Output of a DFT surrogate (not calculations)

formula, space group, case, functional, remark, result
CaAgAs, P63mc, -, ML-HSE06 hybrid DFT, -, electronic permittivity 12.3
B3 La1 Si1 Ti1(120) surface, P1, -, ML-r2SCAN meta-GGA, -, surface energy 1.62 J/m2
Au2 Ca1 Ga4 Y1, Amm2, -, ML-r2SCAN meta-GGA, -, shear modulus 51 GPa
Na7NbCd7Au10, P2/m, -, ML-r2SCAN meta-GGA, -, resistivity at 300 K 35.6 μΩ cm
NbTiO₅/1L-WSe₂ stack, -, -, ML-r2SCAN with hybrid band edges, a learned potential made the glass; this method failed a lab check, electron barrier -0.47 eV
Ho3 In1 Se6(30-1) surface, P2₁/m, from the bulk band edges, ML-HSE06 hybrid DFT, 4f levels left out, ionization potential 6.26 eV
La1 Sc2 Zn4(310) surface, P4₂/mnm, -, ML-r2SCAN meta-GGA, -, surface energy 1.28 J/m2
F1 Li1 O3 Te1, Pnna, -, ML-r2SCAN meta-GGA, -, hole mass 4.6 m_e
P63mc GaN(0001)A on P42/mnm FeF2(101), -, -, ML-r2SCAN+rVV10, this method failed a lab check, work of separation 2.43 J/m²
Ga2 N3 Si1, Pmn2₁, Ga self-interstitial (Gaᵢ), ML-r2SCAN with HSE06 band edges, further charges may be stable, transition level above valence band (+1/0) 3.21 eV
Fe8Pt5Rh15, P-3m1, -, ML-r2SCAN meta-GGA, -, formation energy -0.15 eV/atom
1L-HfSe₂ on a Mo(100) electrode, -, -, ML-r2SCAN+rVV10 with HSE06 band edges, this method failed a lab check, electron barrier 0.24 eV
Mn8 Si1 Zr3, Cm, -, ML-r2SCAN meta-GGA, -, formation energy -0.17 eV/atom
Hf1 Rh2 Si5(114) surface, I4/mmm, -, ML-r2SCAN meta-GGA, -, surface energy 1.39 J/m2
Pt(001)–Mg-terminated KMgF₃(001) interface, -, -, ML-r2SCAN+rVV10, this method failed a lab check, work of separation 0.59 J/m²
Co1 Na2 Pt2 Se4, Fmmm, -, ML-r2SCAN+rVV10, -, hole mass 1.69 m_e
AlSb(110)/Cu₂ZnGeSe₄(101) interface, -, -, ML-r2SCAN+rVV10, this method failed a lab check, work of separation 0.91 J/m²
Hf2 Pt3 Se1 Sm1, I-43m, -, ML-r2SCAN+rVV10, -, formation energy -1.23 eV/atom
Ag1 Fe1 O2(100) surface, Pmmn, -, ML-r2SCAN+U+rVV10, -, ionization potential 5.32 eV
Au1 Cu1 Ge2 Sr1(110) surface, I-4m2, -, an ML model of the study of adsorption in HSE06+D4 (starting from r2SCAN's structures), -, adsorption energy of OH by HSE06+D4 -0.97 eV
Pt(001)–YB₂(10−11) interface, -, -, ML-r2SCAN+rVV10, this method failed a lab check, work of separation 4.55 J/m²
PbCu4O4, P4/nbm, -, ML-r2SCAN+U, -, formation energy -0.78 eV/atom
InAs/Hg0.375Mg0.625S0.4375Se0.5625 on InP(001), -, -, ML-HSE06 + spin-orbit coupling, this method failed a lab check, hole barrier from the first layer into the second 1.27 eV
(B₂O₃)₀.₆₄₉(SiO₂)₀.₂₄₆(Na₂O)₀.₁₀₅ glass, -, -, ML-r2SCAN+rVV10, a learned potential made the glass, formation energy -2.60 eV/atom
Cs1 F3 V1(100) surface, Fm-3m, -, ML-r2SCAN meta-GGA, -, ionization potential 2.00 eV
Ag1 Bi3 Cu3 Ga9, P2/m, -, ML-r2SCAN meta-GGA, -, plasma frequency 5.45 eV
Al₀.₅₃Zr₀.₂B₀.₁₆Si₀.₁₁O₀.₈₂₇N₀.₅₅₂ glass, -, -, ML-r2SCAN with HSE06's shift, a learned potential made the glass; this method failed a lab check, estimated Tauc gap 3.98 eV
K2Ba5Na3P5, R-3c, "neutral Ba vacancy, Ba-rich", ML-r2SCAN+rVV10, -, formation energy 3.58 eV
(In₂O₃)₀.₅₂₄(GeO₂)₀.₃₈₇(Ga₂O₃)₀.₀₈₉ glass, -, -, ML-r2SCAN+rVV10, a learned potential made the glass, Young's modulus 101 GPa
BeTa on amorphous Al2O3 with 4.5 O/nm² between them, -, -, ML-r2SCAN meta-GGA, a learned potential made the glass; this method failed a lab check, effective work function 3.96 eV
B1 Cr1 S3, C2, -, ML-r2SCAN+U, -, shear modulus 35.0 GPa
I4/mmm WSi2(001) on Fm-3m K2PtCl6(100), -, -, ML-r2SCAN+rVV10, this method failed a lab check, work of separation 0.25 J/m²